ML-r²SCAN+U gives Ba2CrV2O9 (space group P2_1/m, #11) a mean electron mass of 16.0 electron masses.
ML-r²SCAN predicts that LaCr2O4 (space group Imma, #74) has a mean electron mass of 1.56 electron masses.
ML-r²SCAN+U predicts that YScFe2Ir4O12 (space group C2/c, #15) has a mean electron mass of 12.5 electron masses.
ML-r²SCAN gives MgSnN2 (space group I4_1/amd, #141) a mean electron mass of 0.200 electron masses.
ML-r²SCAN+U+rVV10 gives RbTl2UBr6 (space group R3, #146) a mean electron mass of 2.07 electron masses.
ML-r²SCAN+rVV10 gives BiAsTe3 (space group R3m, #160) a mean electron mass of 0.175 electron masses.
ML-r²SCAN predicts that Ag2MgSnSe4 (space group I-4, #82) has a mean electron mass of 0.123 electron masses.
ML-r²SCAN gives K3La(PO4)2 (space group P-3, #147) a mean electron mass of 8.4 electron masses.
ML-r²SCAN gives TlSc2F7 (space group Cmmm) a mean electron mass of 1.87 electron masses.
ML-r²SCAN gives Ba3SnMo4O16 (space group C2) a mean electron mass of 4.9 electron masses.
ML-r²SCAN+rVV10 gives RbBiCdTe3 (space group Cmcm) a mean electron mass of 0.209 electron masses.
ML-r²SCAN+rVV10 predicts that C15H17N5S2 (space group P-1) has a mean electron mass of 5.9 electron masses.
ML-r²SCAN+rVV10 predicts that C7H11MnN5O7 (space group P-1, #2) has a mean electron mass of 6.8 electron masses.
ML-r²SCAN+rVV10 gives Cs2Rb3Na5Be5Br20 (space group P2_1/m, #11) a mean electron mass of 0.38 electron masses.
ML-r²SCAN+U gives CaMn2Fe2O8 (space group Pmc21) a mean electron mass of 2.38 electron masses.
ML-r²SCAN+rVV10 predicts that TaMoTe3I (space group Pmna, #53) has a mean electron mass of 0.83 electron masses.
ML-r²SCAN+U predicts that Mg2FeTe3 (space group Cm) has a mean electron mass of 7.4 electron masses.
ML-r²SCAN gives ScTaCo2Bi2 (space group Pmn2_1, #31) a mean electron mass of 1.68 electron masses.
ML-r²SCAN predicts that Ca2ZrSi8O20 (space group I422, #97) has a mean electron mass of 0.62 electron masses.
ML-r²SCAN+U predicts that La2Cu2O5 (space group Pnma, #62) has a mean electron mass of 3.4 electron masses.
ML-r²SCAN+rVV10 gives K5SnAs3 (space group Pnma, #62) a mean electron mass of 0.45 electron masses.
ML-r²SCAN+U gives Rb2FeF4 (space group I4/mmm, #139) a mean electron mass of 0.53 electron masses.
ML-r²SCAN predicts that Si3Ag6H10Pb2F20 (space group R3c, #161) has a mean electron mass of 1.35 electron masses.
ML-r²SCAN predicts that HoP5O14 (space group C2/c) has a mean electron mass of 0.54 electron masses.
ML-r²SCAN+rVV10 gives CsK2Zr2SnICl12 (space group C2/c, #15) a mean electron mass of 7.3 electron masses.
ML-r²SCAN+rVV10 predicts that C7H9ClN4O4S (space group P-1, #2) has a mean electron mass of 8.2 electron masses.
ML-r²SCAN gives Nd3VO7 (space group P31m, #157) a mean electron mass of 9.1 electron masses.
ML-r²SCAN gives K2SbF5 (space group Cmcm) a mean electron mass of 1.32 electron masses.
ML-r²SCAN+rVV10 predicts that K2RbTlCl4 (space group Cmmm, #65) has a mean electron mass of 0.74 electron masses.
ML-r²SCAN+U gives NaCaMgHO3 (space group P21/m) a mean electron mass of 0.47 electron masses.
ML-r²SCAN gives K5Rb9Na6Ni10Sn10 (space group Pm) a mean electron mass of 1.32 electron masses.
ML-r²SCAN predicts that CdTiO3 (space group I4/mcm, #140) has a mean electron mass of 0.61 electron masses.